Machine-learning estimates, not calculations

SrMg2Bi2(0001)/AgInS2(110) interface | estimated r2SCAN+rVV10 | work of separation: 0.89 J/m²
KSmS2(10-14)/BiInO3(110) interface | estimated r2SCAN+rVV10 | work of separation: 0.81 J/m²
F-43m CdSe(110) on P-1 HfZrO4(001) [baddeleyite (001)] | estimated r2SCAN+rVV10 | work of separation: 0.57 J/m²
KYS2(10-14)/ScNiBi(110) interface | estimated r2SCAN+rVV10 | work of separation: 0.76 J/m²